Estimates, from a fitted model

Table. ML-estimated band gap energy [eV].
Ca0.937Mn0.063O (space group Fm-3m), 5.06
Al<sub>0.135</sub>Zn<sub>0.0146</sub>Ga<sub>0.3504</sub>In<sub>0.5</sub>P (space group F-43m), 2.06
CaIBr, 5.99
Ta<sub>2</sub>GeTe<sub>4</sub>, 0.13
Eu<sub>2</sub>MnZnO<sub>6</sub>, 1.96
Al0.75In0.25P, 2.40
Cs<sub>2</sub>Sn<sub>0.98</sub>In<sub>0.02</sub>I<sub>5.95</sub>, 1.26
Li<sub>2</sub>ZnTe<sub>4</sub>Ge, 1.00
NaCuPSe<sub>3</sub>, 1.96
FeAsSe3, 0.78
Sr<sub>4</sub>Pb<sub>3</sub>Se<sub>9</sub>Cl<sub>2</sub>, 1.30
Ca<sub>2</sub>HfO<sub>4</sub>, 5.88
In<sub>0.98</sub>Ga<sub>0.02</sub>N, 0.93
CsBiHgO3, 2.62
SiAl, 0.79
LiMg<sub>0.6</sub>Zn<sub>0.4</sub>As (space group F-43m), 1.54
MgHg<sub>3</sub>Se<sub>4</sub>, 0.67
CeZn2H7Pd, 1.65
Ga<sub>0.97</sub>In<sub>0.03</sub>N, 3.14
Y<sub>3</sub>Cu<sub>0.8</sub>Au<sub>0.2</sub>SiSe<sub>7</sub>, 2.02
Sb<sub>0.2</sub>V<sub>0.8</sub>Cu<sub>3</sub>S<sub>4</sub>, 1.29
EuCdSiSe<sub>4</sub>, 2.42
LiCuBO3 (space group P-6), 2.63
LiS, 2.21
Tb<sub>4</sub>Ce<sub>2</sub>AlGaS<sub>12</sub>, 1.80
KSrP<sub>0.9</sub>As<sub>0.1</sub>S<sub>4</sub>, 3.61
Zn<sub>0.82</sub>Hg<sub>0.18</sub>O, 2.30
Ag2ZnGeS4 (space group Pmn21), 2.47
ZrSi<sub>3</sub>C<sub>3</sub>N<sub>2</sub>O<sub>9</sub>, 5.55
Te0.1PbSe0.9, 0.19
PrErSe<sub>3</sub> (space group Cmcm), 1.61
MnAlGaO4, 4.17